Rough figures, taken from calculations and perturbed at random.

Note that the approximate r2SCAN (Ansatz, on a learned potential's structure, mesh ang: 32) GB segregation energy E_seg per defect for a Σ5(310) grain boundary in Mo with C at interstitial site 1, O at interstitial site 2 and substitutional C at the tight site is about -1.5 eV.
System: a (10-13) grain boundary in ruthenium with carbon filling interstice 1 and sulfur replacing the host atom at the open site; functional: approximate r2SCAN (VASP, on a learned potential's structure, coarse mesh); GB segregation energy E_seg per defect: about -1.12 eV.
Checked the approximate DFT-r2SCAN GB segregation energy E_seg per defect for a Σ5(310) grain boundary in Mo with C at interstitial site 1, O at interstitial site 2 and substitutional C at the tight site and got -2.2 eV.
Q: What is the approximate DFT-r2SCAN GB segregation energy E_seg per defect for a Σ13(134) grain boundary in W with H in hole 2? A: -0.9 eV.
Q: What is the approximate r2SCAN (Ansatz, on a learned potential's structure, mesh ang: 24, spin orbit: True) GB segregation energy E_seg per defect for a Σ3(112) GB in W with P segregated to the large-volume substitutional site? A: -1.19 eV.
